According to ML-r2SCAN, quasi-harmonic to first order, CeIn2Bi (P4/mmm) has an average linear CTE at room temperature (r2SCAN) of 17.8 10⁻⁶/K. At the ML-r2SCAN+rVV10 level, a-Si₁₀.₃Sr₁₀.₃Ti₉.₆Hf₆.₆O₆₃.₂ (remark: a learned potential made the glass) shows a density ρ of 4.61 g/cm3. According to ML-r2SCAN with HSE06 band edges, As vacancy in GaB26As27 (P21/m) (remark: further charges may be stable) has an E(0/+) - E_VBM of 0.35 eV. According to ML-r2SCAN, a neutral germanium-site vacancy in orthorhombic Ni₂Ge (Ge-rich) has a formation enthalpy of 1.44 eV. According to ML-r2SCAN, LaV₃O₉ (P6₃/m) has an αV/3 at room temperature of 8.4 10⁻⁶/K. At the ML-r2SCAN with HSE06 band edges level, Be on Ge's site in BeGeSbP (I212121) (in the growth that favours it most) (remark: further charges may be stable) shows an energy of defect formation with the Fermi level at the gap centre of 0.70 eV. At the ML-r2SCAN+rVV10 level, a (101)-oriented surface of Ni₂TiO₄ (Imma) shows a valence band maximum below the vacuum level of 4.38 eV. At the ML-r2SCAN level, Ag₁₇Au₃F₄₂ (P-1) shows a formation enthalpy of -1.31 eV per atom. At the ML-r2SCAN with HSE06 band edges level, Ta2Si on CdTe(001) (remark: this method failed a lab check) shows an electron injection barrier of 0.44 eV. At the ML-r2SCAN level, Ta₅Mn₂Al₃GaMo₄ (P1) shows an intraband plasma frequency of 1.99 eV. According to ML-r2SCAN, the Si–Na exchange defect in NaBaAgSiO₄ (I-4) (charge: 0) has a formation energy of a pair of neighbouring anti-site defects of 5.38 eV. At the ML-r2SCAN+rVV10 level, Sc2OsSi (F-43m) shows an incompressibility of 151 GPa.